Properties predicted by machine learning for real and hypothetical materials (not simulated directly).

With ML-hybrid DFT (HSE06), we obtain for monoclinic Ra2Ni(PO4)2 (space group C2/m) an electronic permittivity of 2.8.
Calculations on monoclinic Cd7GaSn7PdF35 (space group C2/m) with ML-DFT (r2SCAN) yield an electronic permittivity of 2.9.
Calculations on Mg2Hg4Ge9O24 (space group I-4) with ML-DFT (r2SCAN) yield an electronic permittivity by r2SCAN of 3.6.
With ML-r2SCAN+U, we obtain for Ca2BiFeO6 (space group C2/m) an electronic permittivity of 5.4.
With ML-r2SCAN+U+rVV10 and HSE06, we obtain for LiV2O2F2 (space group I41md) an electronic permittivity of 4.6.
With ML-r2SCAN and r2SCAN+rVV10, we obtain for cubic Rb3VS4 (space group I-43m) an electronic permittivity of 3.7.
Calculations on Al2Te2O7 (space group P21/c) with ML-DFT (r2SCAN) yield an electronic permittivity of 3.7.
Calculations on orthorhombic Gd2Ag3I9O26 (space group Pnc2) with ML-DFT (r2SCAN) yield an electronic permittivity by r2SCAN of 4.1.
With ML-DFT (r2SCAN), we obtain for monoclinic Li2Ge4O9 (space group Pc) an electronic permittivity by r2SCAN of 3.1.
Calculations on tetragonal Zn3HgS4 (space group I4/mcm) with ML-DFT (r2SCAN) yield an electronic permittivity of 6.2.
With ML-hybrid DFT (HSE06), we obtain for monoclinic YSbSe4 (space group C2/c) an electronic permittivity of 8.
With ML-hybrid DFT (HSE06), we obtain for tetragonal BaLa2S4 (space group I41/amd) an electronic permittivity of 5.0.